Surrogate-model predictions

Sc2O3, Zr interstitial in charge state +4, bixbyite; ML-estimated r2SCAN; energy barrier for diffusion (excluding formation) 2.32 eV
zinc-blende GaAs, C on As moving with a neighbouring V_As [+2]; ML-r2SCAN; rate-limiting migration barrier 2.3 eV
monoclinic HfO2, O-site S with an adjacent O vacancy in charge state -2; ML-r2SCAN; diffusion barrier 3.35 eV
garnet Y3Al5O12, Ga interstitial [+3]; ML-predicted HSE06; migration barrier 0.86 eV